As2 La1 O8 Sc1 (space group P-3m1, no. 164) by ML-r2SCAN+U → bulk modulus K 110 GPa
R3m MoS2 (0001)/R-3m GeSb2Te4 (0001) heterojunction by ML-r2SCAN+rVV10 with HSE06 band edges → valence-band offset (film minus the substrate) -0.90 eV
Mg15SnTe16 (space group I-43m) by ML-G0W0 with spin-orbit coupling → estimated band gap 2.60 eV
Cr5 Se4 (space group I4/m, no. 87), (110) facet by ML-RPBE → E_ads of OH (RPBE) -0.14 eV
F-43m InAs(110) on Pnma SrZnO2(101) by ML-r2SCAN+rVV10 with HSE06 band edges → valence-band offset (film minus the substrate) 1.54 eV
Be (0001) in contact with MoSi-terminated Mo3Si (001) by ML-r2SCAN+rVV10 (remark: this method failed a lab check) → interface separation energy 3.44 J/m²
junction between PbSnO3 and LaScO3, (001) orientation, at the in-plane lattice constant of LaScO3 by an ML model of a dielectric-dependent hybrid + SOC (remark: this method failed a lab check) → conduction-band offset (second layer minus the first layer) 2.57 eV
bilayer TaNiTe3 by ML-r2SCAN+rVV10 (remark: this method failed a lab check) → separation energy per unit area 0.351 J/m²
ScIn4 (space group I4/m) by ML-r2SCAN meta-GGA → free-carrier plasma frequency 5.38 eV
film of P6_3/mmc Cr2AlC (10-10) on P3_221 SiO2 (10-11), lattice match 2 by ML-r2SCAN+rVV10 (remark: this method failed a lab check) → work of separation per unit area 1.96 J/m²
non-crystalline Fe-Al-Co (33 at.% Al and 26 at.% Co, balance Fe) by ML-r2SCAN meta-GGA (remark: a learned potential made the glass; the modulus is about 15% above a fully relaxed glass's) → Young's modulus of elasticity 148 GPa
Ca3Gd3Si3S8Br3 (space group C2/m), at 300 K by ML-r2SCAN meta-GGA → kL (no isotope scattering) 1.38 W/m·K
body-centered cubic Ta, single zinc impurity atom by ML-r2SCAN meta-GGA → solution enthalpy referenced to the pure solute element 0.28 eV
Sb-In-S glass (34 at.% In and 21 at.% S, balance Sb) by ML-r2SCAN meta-GGA (remark: a learned potential made the glass) → total dielectric constant (electronic + ionic) 34.1
arsenene monolayer on a PdBi2 electrode by ML-r2SCAN+rVV10 → energy per unit area to separate the interface into unrelaxed slabs 0.32 J/m²
Fe1 Ir3 Pr2 (space group R-3m, no. 166), (01-12) facet by ML-RPBE → adsorption energy of atomic oxygen at the GGA-RPBE level -1.23 eV
Ba2 O5 Ti2 (space group Imma, no. 74) by ML-r2SCAN+U → E_form -3.16 eV per atom
AuPb2 on CdZnTe2(110) by ML-r2SCAN with HSE06 band edges (remark: this method failed a lab check) → n-SBH 0.70 eV
Fe-B glass (49 at.% B, balance Fe, density 3.042 g/cm³) by ML-r2SCAN+rVV10 (remark: a learned potential made the glass) → energy of formation 0.24 eV per atom
YLuO3/Ba0.5Sr0.5Hf0.25Ti0.75O3 on SrTiO3(001) by an ML model of a dielectric-dependent hybrid + SOC (remark: this method failed a lab check) → conduction-band offset (second layer minus the first layer) -3.25 eV
Cd1 N2 Ti1 (space group Pna2_1, no. 33), carriers: electrons by ML-HSE06 with spin-orbit coupling where it matters → electron effective mass m* 0.79 mₑ
amorphous Si73Fe27 oxynitride with 54% N by ML-r2SCAN with HSE06's shift (remark: a learned potential made the glass; this method failed a lab check) → estimated Tauc gap 3.85 eV
Fe3Ni–a-Al2O3 interface by ML-r2SCAN meta-GGA (remark: a learned potential made the glass) → work per unit area to separate the interface without relaxation 1.82 J/m²
film of I4/mmm ZrH2 (101) on Imma Zn2SnO4 (100) [spinel (110)] by ML-r2SCAN+rVV10 (remark: this method failed a lab check) → work of separation per unit area 2.12 J/m²